Estimated by a model fitted to DFT

cubic Co2MnSi(110)/orthorhombic CoGe2(110) interface
functional: surrogate r²SCAN+rVV10
W_sep: 3.3 J/m2

cubic MgAg(100)/delafossite PtCoO2(11-20) interface
functional: surrogate r²SCAN+rVV10
W_sep: 3 J/m2

tetragonal Sn(110)/δ-TaNi3(001) interface
functional: surrogate r²SCAN+rVV10
W_sep: 3 J/m2

Fd-3m MgCu2(111) on Pmn21 AgCd2GaS4(010)
functional: surrogate r²SCAN+rVV10
remark: this method failed a lab check: work of separation
W_sep: 1.3 J/m2

tetragonal MnGa(001)/GdFeO3-type SrRuO3(010) interface
functional: surrogate r²SCAN+rVV10
W_sep: 5 J/m2

fcc Cu(100)/orthorhombic SrV2O6(100) interface
functional: surrogate r²SCAN+rVV10
remark: this method failed a lab check: work of separation
W_sep: 0.6 J/m2

cubic Mo3Ge(110)/hexagonal Hf5Si3(10-10) interface
functional: surrogate r²SCAN+rVV10
W_sep: 4.8 J/m2

CaCu5-type ThIr5(0001)/cubic antiperovskite Na3OCl(100) interface
functional: surrogate r²SCAN+rVV10
remark: this method failed a lab check: work of separation
W_sep: 1.9 J/m2